Machine-learning estimates, not calculations

A complex of a Mn interstitial and a Mg-for-Hf substitution in HfO2 (hafnium(IV) oxide) (space group Pca21, orthorhombic) was studied in ML-HSE, where its binding energy (positive if they attract) (Mg_Hf(-2) + Mn_i(+3) → Mg_Hf–Mn_i(+1)) equals 2.21 eV.

Be on Si's site next to Cd on C's site in 4H-SiC (space group P63mc) was studied in ML-estimated HSE, where its binding energy (positive if they attract) (Fermi level at mid-gap) equals 1.85 eV.

I on O's site next to In on Zr's site in monoclinic ZrO2 (space group P21/c) was studied in ML-predicted HSE (remark: shallow levels aren't counted), where its transition level above valence band (+2/0) equals 0.99 eV.

Within ML-estimated HSE, interstitial C next to interstitial Li in diamond cubic Si (space group Fd-3m) is found to have a binding energy (positive if they attract) (Fermi level at the conduction band's bottom) of 1.3 eV.

Within estimated HSE, Li on In's site next to W on In's site in bixbyite In2O3 (space group Ia-3) is found to have a binding energy (positive if they attract) (Li_In(-1) + W_In(+3) → Li_In–W_In(+2)) of 1.69 eV.

A complex of a Na interstitial and an As-for-Si substitution in alpha-quartz silicon(IV) oxide (space group P3221, trigonal) was studied in estimated HSE (remark: shallow levels aren't counted), where its transition level above valence band (+1/0) equals 3 eV.

A complex of a Na interstitial and the O vacancy in α-aluminum(III) oxide was studied in ML-estimated HSE (remark: shallow levels aren't counted), where its transition level above valence band (-1/-3) equals 8.02 eV.

A complex of a P-for-O substitution and a Ca-for-Hf substitution in ordered Hf0.5Zr0.5O2 (space group Pc, monoclinic) (compositionally ordered alloy) was studied in estimated HSE (remark: shallow levels aren't counted), where its transition level above valence band (+3/+1) equals 2.48 eV.

Within ML-estimated HSE, a complex of a N interstitial and a Li-for-Al substitution in wurtzite aluminium nitride (space group P63mc, hexagonal) is found to have a binding energy (positive if they attract) (between neutral defects) of 3.68 eV.

Within ML-HSE, a complex of an O interstitial and a Sc-for-Ga substitution in beta-gallium sesquioxide (space group C2/m, monoclinic) (remark: shallow levels aren't counted) is found to have a transition level below conduction band (0/-2) of 1.14 eV.

A complex of a Be-for-In substitution and an Al-for-Ga substitution in InGaZnO4 (indium gallium zinc oxide) (space group P2/m, monoclinic) (compositionally ordered alloy) was studied in ML-HSE, where its binding energy (positive if they attract) (Fermi level at mid-gap) equals 0.03 eV.

Within estimated HSE, a complex of a Cr interstitial and a Ru substitutional in diamond-cubic germanium is found to have a binding energy (positive if they attract) (between neutral defects) of 0.97 eV.

A complex of a P-for-Si substitution and a Na-for-Si substitution in beta-trisilicon tetranitride was studied in estimated HSE (remark: shallow levels aren't counted), where its transition level above valence band (0/-1) equals 1.64 eV.

Within surrogate HSE, a complex of a Li interstitial and a C-for-Si substitution in zinc-blende Si0.5Ge0.5 (compositionally ordered alloy) is found to have a binding energy (positive if they attract) (between neutral defects) of -0.06 eV.

A complex of a N interstitial and a Be-for-Ga substitution in wurtzite gallium mononitride was studied in ML-estimated HSE, where its binding energy (positive if they attract) (Fermi level at the conduction band's bottom) equals 0.34 eV.

Within ML-HSE, a complex of a Cl interstitial and a Mg substitutional in diamond (carbon) is found to have a binding energy (positive if they attract) (Mg_C(+1) + Cl_i(+1) → Mg_C–Cl_i(+2)) of 2.82 eV.